The numbers that follow are not calculations or measurements: all are machine-learned estimates of what the specified method would give. Some random noise has been added.

The short answer is that the ML-predicted r2SCAN bulk-to-interface transfer energy (dopant energy at the best interface site minus that in the semiconductor) for substitutional As where Mo meets Si(110) (remark: an idealized interface) is -1.1 eV.
In the ML-predicted r2SCAN description of the amorphous HfTiO4/Si(001) heterointerface hosting the N_i defect (remark: an idealized interface; a learned potential made the glass), the dopant segregation energy (best interface site relative to the semiconductor interior, negative if the interface is preferred) is -0.98 eV.
For the dopant segregation energy for one vanadium atom in an interstitial position placed at the Er5Si3 (Mn5Si3 type)-on-Si(001) interface (remark: an idealized interface), the ML-predicted r2SCAN value is about -1.5 eV.
In the ML-predicted r2SCAN description of Co at an interstitial site at the buried interface of NbGe2-covered Ge(110) (remark: an idealized interface), the interfacial dopant segregation energy is -1.8 eV.
For B at an interstitial site at the plane of contact between VN and Si(110) (remark: an idealized interface), ML-predicted r2SCAN gives the minimum segregation energy (interface minus semiconductor interior, at the most favourable site) as about -3.5 eV.
For Be on a host lattice site sitting between the ScGa2 film and the SiGe(001) surface (remark: an idealized interface), we find the ML-predicted r2SCAN interfacial segregation energy (energy at the preferred interface site, taking the semiconductor interior as zero) to be -1.42 eV.
For reference, the ML-predicted r2SCAN minimum segregation energy (interface minus semiconductor interior, at the most favourable site) for an interface between VGe2 (CrSi2 type) and Si(110) containing the Fe_i defect (remark: an idealized interface) is -2.43 eV.
